Surrogate-model predictions

## Pm3̄n Nb₃Au(110)/P6̄m2 WN(0001)
ML-estimated r2SCAN+rVV10 results
work per unit area to separate the interface into two free surfaces: 5.9 J m-2

## I4/mmm TiH₂(112)/I4₁md TaAs(001)
ML-estimated r2SCAN+rVV10 results
work per unit area to separate the interface into two free surfaces: 3.1 J m-2

## Fm3̄m LaH₂(111)/I4/mmm La₂O₂Te(101)
ML-estimated r2SCAN+rVV10 results
remark: this method failed a lab check: work of separation
work per unit area to separate the interface into two free surfaces: 0.7 J m-2

## P6₃/mmc Tc(0001)/Fm3̄m Au(111)
ML-estimated r2SCAN+rVV10 results
work per unit area to separate the interface into two free surfaces: 3.4 J m-2

## P6₃/mcm Zr₅Si₃(0001)/I4/mmm MoSi₂(110)
ML-estimated r2SCAN+rVV10 results
work per unit area to separate the interface into two free surfaces: 3.6 J m-2

## Pm3̄m PrHg(110)/P4₂/mnm SnO₂(100)
ML-estimated r2SCAN+rVV10 results
remark: this method failed a lab check: work of separation
work per unit area to separate the interface into two free surfaces: 2.8 J m-2

## Fm3̄m Ni(111)/I4/mmm Gd₂BiO₂(103)
ML-estimated r2SCAN+rVV10 results
work per unit area to separate the interface into two free surfaces: 2.1 J m-2

## Fm3̄m Cu(110)/P3₂21 SiO₂(101̄1)
ML-estimated r2SCAN+rVV10 results
remark: this method failed a lab check: work of separation
work per unit area to separate the interface into two free surfaces: 1.9 J m-2

## Cmcm TiSi₂(021)/P4₂/mnm Ti₂N(110)
ML-estimated r2SCAN+rVV10 results
work per unit area to separate the interface into two free surfaces: 4 J m-2

## Fm-3m Pb(100) on R-3m KLaTe2(01-12)
ML-estimated r2SCAN+rVV10 results
remark: this method failed a lab check: work of separation
work per unit area to separate the interface into two free surfaces: 0.4 J m-2

## P6̄2m Yb₃Si₅(101̄1)/P4̄2₁m BaTe₃(101)
ML-estimated r2SCAN+rVV10 results
remark: this method failed a lab check: work of separation
work per unit area to separate the interface into two free surfaces: 1.5 J m-2

## Fm-3m ThP(100) on Pnma Pt2Ge3(100)
ML-estimated r2SCAN+rVV10 results
work per unit area to separate the interface into two free surfaces: 2.1 J m-2

## R3̄m Bi₂Se₃(0001)/P3̄m1 BaMg₂Sb₂(0001)
ML-estimated r2SCAN+rVV10 results
work per unit area to separate the interface into two free surfaces: 0.4 J m-2

## I41/amd YPO4(100) on Fm-3m Rb2PtCl6(111)
ML-estimated r2SCAN+rVV10 results
work per unit area to separate the interface into two free surfaces: 0.5 J m-2

## R-3m NaRhO2(10-14) on Fm-3m GeTe(100)
ML-estimated r2SCAN+rVV10 results
work per unit area to separate the interface into two free surfaces: 1.3 J m-2

## P6̄m2 LiPd(101̄0)/Pnma InSbS₃(001)
ML-estimated r2SCAN+rVV10 results
remark: this method failed a lab check: work of separation
work per unit area to separate the interface into two free surfaces: 1.5 J m-2